# Output of a DFT surrogate for materials that may not exist

ML-r2SCAN run on MnFePtGa [F4̄3m] finished: shear modulus of elasticity = 49 GPa